bilayer LuTe3 | ML-r2SCAN+rVV10 (remark: this method failed a lab check) | energy per unit area required to separate the layers: 0.39 J/m^2
bilayer CuInP2I6 | ML-r2SCAN+rVV10 (remark: this method failed a lab check) | energy per unit area required to separate the layers: 0.22 J/m^2